A machine-learned model estimated all of the following values to approximate the stated functional; they are not calculations or measurements. Some random noise has been added.

Note on a defect pair of a W interstitial defect and a Sc interstitial defect in bixbyite indium(III) oxide (Ia-3, no. 206): E_bind for neutral defects (energy cost of separating the pair) with ML-estimated hybrid DFT (HSE06) is -0.56 eV.
Our ML-estimated r2SCAN+rVV10 estimate of the work of separation after relaxation for Ga (010) on NaF (001) with Cr at an areal density of 4.8 nm^-2 trapped beneath the film (remark: this method failed a lab check: a work of adhesion's change between two substrates) is 0.32 J/m².
The ML-estimated DFT (r2SCAN) interfacial work of separation for Cd (0001) bonded to ZrC (001) with Si at an areal density of 10.9 nm^-2 in between (remark: not checked against measurements) is 0.6 J/m².
What does ML-estimated DFT (r2SCAN) give for the relaxed work of separation of a layer of In (101) on a substrate of corundum-structured Al2O3 (0001) with 5.1 atoms of F per square nanometre sandwiched between them (remark: not checked against measurements)? 1.0 J/m².
For the relaxed work of separation (cost per unit area of detaching the film, with the impurity on the more favourable face) of KBr (001) coated with Tl (0001), with 0.58 ML of B at the boundary (remark: this method failed a lab check: a work of adhesion's change between two substrates), ML-estimated r2SCAN+rVV10 yields 0.3 J/m².
For the Hf interstitial at the buried interface of IrGe (MnP type)-covered SiGe (110) (remark: an idealized interface), the segregation energy at the ML-estimated DFT (r2SCAN) level of theory is about -3.2 eV.
If you need the work of separation (relaxed separated slabs minus the joined interface, per unit area, with the impurity on its preferred side) for the Bi (0001)/Pd2Si (0001) interface with 9.0e14 F atoms per square centimetre (remark: not checked against measurements), ML-estimated DFT (r2SCAN) gives 0.4 J/m².
Result for an extra Mn atom between lattice sites trapped by a monovacancy with one Sn substituted in its first shell in diamond-cubic Ge, ML-estimated hybrid DFT (HSE06) level, trapping energy (energy released when the neutral cluster binds one more neutral interstitial): 3.27 eV.
